# Predictions of a model fitted to DFT (not simulated directly)

crystal  space group  system  method  remark  result
I-42d CdSnP2(101) on R-3m KBiTe2(0001)  -  -  ML-r2SCAN+rVV10  this method failed a lab check  work of separation W_sep 0.43 J m-2
Ag2CdSiSe3Te  Cm  Pt_{Si}  an ML model of the study of a defect (r2SCAN+rVV10, against HSE06's band edges)  further charges may be stable  mid-gap defect formation energy in the most favourable chemical-potential limit 2.25 eV
K3Rb3Dy4C2F10  C2  -  ML-r2SCAN+rVV10  -  formation energy from the elements -2.88 eV/atom
Pd16B3  C2/c  single B ↔ Pd site swap, charge: 0  ML-r²SCAN  -  antisite pair formation energy (nearby sites) 3.77 eV
Y2NiThZn4  Amm2  -  ML-r²SCAN  -  estimated electronic band gap 0.00 eV
Zr2Ta3Si4  Pnma  -  ML-r²SCAN  -  shear modulus of elasticity 117 GPa
amorphous Ta0.9Hf0.1O2.45/InGaAs2  -  -  ML-r2SCAN with hybrid band edges  a learned potential made the glass; this method failed a lab check  conduction band offset (barrier for electrons) 2.07 eV
glassy 72.6SnO2-18.5Ga2O3-8.9In2O3 (mol%)  -  -  ML-r2SCAN+rVV10  a learned potential made the glass  formation energy per atom (E_form) -1.81 eV/atom